Estimated by a model fitted to DFT

{"compound": "monoclinic HfO2", "space_group": "P21/c", "system": "Se on O's site next to interstitial H", "method": "surrogate HSE06 hybrid DFT", "remark": "shallow levels aren't counted", "(7+/5+) transition level above the valence band [eV]": 0.56}
{"compound": "c-BN", "system": "B-on-N antisite defect complexed with Ga at the B position", "method": "ML-HSE06 hybrid DFT", "remark": "shallow levels aren't counted", "acceptor ionization energy (0/-) [eV]": 2.85}
{"compound": "alpha-quartz SiO2", "space_group": "P3221", "system": "Nb at the Si position complexed with a K interstitial", "method": "ML-estimated HSE06 hybrid DFT", "pairing energy for Nb_Si^{×} + K_i^{•} ⇌ (Nb_Si-K_i)^{•} (positive = bound) [eV]": 0.33}
{"compound": "GaN", "system": "Cl at the N position complexed with F at the N position", "method": "surrogate HSE06 hybrid DFT", "pairing energy for Cl_N^{••} + F_N^{••} ⇌ (Cl_N-F_N)^{••••} (positive = bound) [eV]": -1.49}
{"compound": "Si", "system": "O interstitial complexed with an O interstitial", "method": "ML-predicted HSE06 hybrid DFT", "pairing energy for Fermi level at the valence band maximum (positive = bound) [eV]": 0.64}
{"compound": "monoclinic Ga2O3", "system": "In at the Ga position complexed with a vanadium interstitial", "method": "ML-HSE06 hybrid DFT", "remark": "shallow levels aren't counted", "(2+/+) double donor level below the conduction band [eV]": 1.04}
{"compound": "4H-SiC", "space_group": "P63mc", "system": "Ag on Si's site next to O on C's site", "method": "ML-HSE06 hybrid DFT", "pairing energy for Ag_Si′′ + O_C^{•} ⇌ (Ag_Si-O_C)′ (positive = bound) [eV]": 4.19}
{"compound": "AlN", "system": "Te at the N position complexed with a N interstitial", "method": "ML-predicted HSE06 hybrid DFT", "pairing energy for neutral defects (positive = bound) [eV]": 3.83}
{"compound": "α-Al2O3", "space_group": "R-3c", "system": "I on O's site next to P on Al's site", "method": "ML-predicted HSE06 hybrid DFT", "pairing energy for I_O′ + P_Al′′ ⇌ (I_O-P_Al)′′′ (positive = bound) [eV]": 3.47}
{"compound": "ZrHfO4", "space_group": "Pc", "system": "Fe at the Zr position complexed with Mg at the Hf position, long-range-ordered alloy", "method": "surrogate HSE06 hybrid DFT", "pairing energy for Fe_Zr^{•} + Mg_Hf^{•} ⇌ (Fe_Zr-Mg_Hf)^{••} (positive = bound) [eV]": 0.41}
{"compound": "GaAs", "system": "Zn at the Ga position complexed with a Cu interstitial", "method": "surrogate HSE06 hybrid DFT", "pairing energy for Fermi level at the valence band maximum (positive = bound) [eV]": 0.51}
{"compound": "ZrO2", "space_group": "P21/c", "system": "Fe migration by the interstitial mechanism, monoclinic, charge +1", "method": "ML-estimated r2SCAN meta-GGA", "migration barrier [eV]": 2.72}
{"compound": "SnO2", "space_group": "P42/mnm", "system": "Nb_i diffusion, rutile, 2+ charge state", "method": "surrogate HSE06 hybrid DFT", "migration barrier [eV]": 1.44}